Properties predicted by machine learning (not simulated directly)

Hf(0001) on KCl(110) (rock salt structure)
functional: ML-r2SCAN+rVV10 with HSE06 band edges
Schottky barrier Φ_n: 1.49 eV

Zn(0001)/lithiophosphate-type Li₃PO₄(010) interface
functional: ML-r2SCAN+rVV10 with HSE06 band edges
Schottky barrier Φ_n: 4.28 eV

Ir(111)/β-YF3-type YF₃(111) interface
functional: ML-r2SCAN+rVV10 with HSE06 band edges
Schottky barrier Φ_n: 4.87 eV

In(101)/Al-terminated γ-LiAlO2-type LiAlO₂(101) interface
functional: ML-r2SCAN+rVV10 with HSE06 band edges
Schottky barrier Φ_n: 2.76 eV

NiAl(110)/lithium niobate-type LiTaO₃(10−10) interface
functional: ML-r2SCAN+rVV10 with HSE06 band edges
Schottky barrier Φ_n: 1.10 eV

Sr(001) on AlF3(10−10) (rhombohedral trifluoride structure)
functional: ML-r2SCAN+rVV10 with HSE06 band edges
Schottky barrier Φ_n: 2.00 eV

CuZn(110) on CaMoO4(001) (scheelite structure)
functional: ML-r2SCAN+rVV10 with HSE06 band edges
Schottky barrier Φ_n: 0.60 eV

Cu(111)/baryte-type BaSO₄(001) interface
functional: ML-r2SCAN+rVV10 with HSE06 band edges
Schottky barrier Φ_n: 4.18 eV

Cu(001)/fluorite-type CeO₂(110) interface
functional: ML-r2SCAN+rVV10 with HSE06 band edges
Schottky barrier Φ_n: 0.91 eV

Au(111)/orthorhombic perovskite-type LaScO₃(100) interface
functional: ML-r2SCAN+rVV10 with HSE06 band edges
Schottky barrier Φ_n: 3.16 eV

Au(111)/A-type sesquioxide-type La₂O₃(0001) interface
functional: ML-r2SCAN+rVV10 with HSE06 band edges
Schottky barrier Φ_n: 3.20 eV

TiN(001)/rhombohedral oxyfluoride-type YOF(0001) interface
functional: ML-r2SCAN+rVV10 with HSE06 band edges
Schottky barrier Φ_n: 1.46 eV

Tl(0001)/Sr-terminated orthorhombic perovskite-type SrZrO₃(101) interface
functional: ML-r2SCAN+rVV10 with HSE06 band edges
Schottky barrier Φ_n: 2.11 eV

Pd(111)/TiO₂(100) (rutile type) interface
functional: ML-r2SCAN+rVV10 with HSE06 band edges
Schottky barrier Φ_n: 0.48 eV

Pb(001)/Hf-terminated orthorhombic perovskite-type SrHfO₃(101) interface
functional: ML-r2SCAN+rVV10 with HSE06 band edges
Schottky barrier Φ_n: 2.58 eV

Bi(0001)/lithium niobate-type LiTaO₃(11−20) interface
functional: ML-r2SCAN+rVV10 with HSE06 band edges
Schottky barrier Φ_n: 1.40 eV

CoAl(110) on HfSiO4(101) (zircon structure)
functional: ML-r2SCAN+rVV10 with HSE06 band edges
Schottky barrier Φ_n: 3.48 eV

Ba(110) on ThO2(110) (fluorite structure)
functional: ML-r2SCAN+rVV10 with HSE06 band edges
Schottky barrier Φ_n: 1.42 eV

TiAl(101)/B-type pentoxide-type Nb₂O₅(111) interface
functional: ML-r2SCAN+rVV10 with HSE06 band edges
Schottky barrier Φ_n: 0.26 eV

Ta(110)/rhombohedral perovskite-type LaAlO₃(10−10) interface
functional: ML-r2SCAN+rVV10 with HSE06 band edges
Schottky barrier Φ_n: 1.38 eV

CuPd(110)/olivine-type Mg₂SiO₄(100) interface
functional: ML-r2SCAN+rVV10 with HSE06 band edges
Schottky barrier Φ_n: 3.84 eV

NiAl(110)/TiO₂(101) (anatase type) interface
functional: ML-r2SCAN+rVV10 with HSE06 band edges
Schottky barrier Φ_n: 0.10 eV

Re(0001)/Ga₂O₃(11−20) (corundum type) interface
functional: ML-r2SCAN+rVV10 with HSE06 band edges
Schottky barrier Φ_n: 0.83 eV

Pb(111) on BaO-ended BaTiO3(001) (cubic perovskite structure)
functional: ML-r2SCAN+rVV10 with HSE06 band edges
Schottky barrier Φ_n: 1.90 eV

Rh(111)/Ca-terminated orthorhombic perovskite-type CaSnO₃(010) interface
functional: ML-r2SCAN+rVV10 with HSE06 band edges
Schottky barrier Φ_n: 0.89 eV

Cu₃Au(111)/orthorhombic perovskite-type LaInO₃(010) interface
functional: ML-r2SCAN+rVV10 with HSE06 band edges
Schottky barrier Φ_n: 2.21 eV

Fe(110)/olivine-type BeAl₂O₄(100) interface
functional: ML-r2SCAN+rVV10 with HSE06 band edges
Schottky barrier Φ_n: 4.70 eV

Tl(0001)/Sr-terminated orthorhombic perovskite-type SrZrO₃(010) interface
functional: ML-r2SCAN+rVV10 with HSE06 band edges
Schottky barrier Φ_n: 2.14 eV

Ag(111)/calcite-type CaCO₃(10−14) interface
functional: ML-r2SCAN+rVV10 with HSE06 band edges
Schottky barrier Φ_n: 3.71 eV

TiAl(101) on YTaO4(−111) (M′-fergusonite structure)
functional: ML-r2SCAN+rVV10 with HSE06 band edges
Schottky barrier Φ_n: 1.32 eV

Sn(100) on LiTaO3(10−10) (lithium niobate structure)
functional: ML-r2SCAN+rVV10 with HSE06 band edges
Schottky barrier Φ_n: 1.10 eV

TiAl(101)/fluorite-type ThO₂(110) interface
functional: ML-r2SCAN+rVV10 with HSE06 band edges
Schottky barrier Φ_n: 2.01 eV